For B7BrO14Pu: ML-estimated volume per atom ≈ 13.69 Å³